None of the values below was calculated or measured; each is a machine-learned estimate of what the named method would yield. Some random noise has been added.

The ML-predicted r2SCAN result for the relaxed film-substrate work of separation of the Cu(001)/rock salt-type TiC(110) junction incorporating 0.33 ML of Si (remark: not checked against measurements) is 2.5 J/m².
The table lists the ML-predicted r2SCAN relaxed separation energy per unit area for a layer of Ag(001) on a substrate of Ru-ended RuSi(111) (caesium chloride structure) with Cl at a coverage of 1 ML sandwiched between them (remark: not checked against measurements) as about 1.8 J/m2.
Within the ML-predicted r2SCAN approximation, the dopant segregation energy for P at a site normally held by Ge at the interface between Pt3Si and Ge(111) (remark: an idealized interface) takes the value about -1.0 eV.
Density functional theory with ML-predicted r2SCAN puts the segregation energy (energy change on moving the dopant from inside the semiconductor to its most stable interface site) for interstitial Au at the interface of ScSi on Ge(110) (remark: an idealized interface) at about -2.6 eV.
The ML-predicted r2SCAN segregation energy for Bi on a host lattice site at the V3Ge (relaxed from COD 1538974)/Si(110) interface (remark: an idealized interface) is -0.69 eV.
Applied to the nearest-neighbour pair of one Sb atom in place of a host O atom and the Al interstitial in InGaZnO4, ML-predicted HSE06 gives the neutral binding energy (referenced to the two isolated neutral defects, positive if pairing is favoured) as 0.86 eV.
For a system consisting of a single Te atom replacing Si in the interfacial region of WB/Si(001) (remark: an idealized interface), the ML-predicted r2SCAN interfacial dopant segregation energy is about -1.33 eV.
The table lists the ML-predicted r2SCAN interface segregation energy (referenced to the dopant inside the semiconductor, negative if the best interface site attracts it) for an interface between Lu3Si5 and Si(111) containing the Nb interstitial (remark: an idealized interface) as -0.4 eV.
The ML-predicted r2SCAN+rVV10 result for the work of separation (relaxed separated slabs minus the joined interface, per unit area, with the impurity on its preferred side) of B-ended W2B(001) (CuAl2 structure) covered first with 7.3e14 atoms/cm² of H and then with Ca(111) (remark: this method has passed no lab check, and failed one on pairs that react) is 1.9 J/m2.
System: Si (Fd-3m) with Cl occupying one Si site sitting right next to interstitial Pt; functional: ML-predicted HSE06; neutral complex binding energy: about 3.03 eV.
The ML-predicted r2SCAN result for the relaxed film-substrate work of separation of Sc(0001) bonded to TiSi-ended Mn5Si3-type Ti5Si3(0001) with 0.19 ML of B in between (remark: not checked against measurements) is about 3.4 J/m2.
Within ML-predicted HSE06, the pair dissociation energy (energy needed to split the neutral pair into isolated neutral defects) for the nearest-neighbour configuration of interstitial Au and the Pd_i defect in Si (Fd-3m) comes to about 1.3 eV.
For the Hf_i defect at the interface that Si(111) forms with TiGe2 (C54) (remark: an idealized interface), we find the ML-predicted r2SCAN energy of segregation (dopant at the optimal interface site minus dopant in the semiconductor) to be about -2.2 eV.
For TiN(001) on Ru-ended RuSi(111) (caesium chloride structure) with a sheet density of 6.8e14 Cr atoms per cm² trapped beneath the film (remark: this method has passed no lab check, and failed one on pairs that react), ML-predicted r2SCAN+rVV10 gives the interfacial work of separation as 3.55 J/m2.
The ML-predicted HSE06 result for the association energy (energy released on pairing, with all species neutral) of a defect pair in α-Al2O3 with the Sc interstitial next to an extra Au atom between lattice sites is 4.01 eV.
The table lists the ML-predicted HSE06 defect-defect binding energy for the Mn interstitial next to an extra Pt atom between lattice sites in InGaZnO4 (remark: all defects neutral) as 1.8 eV.
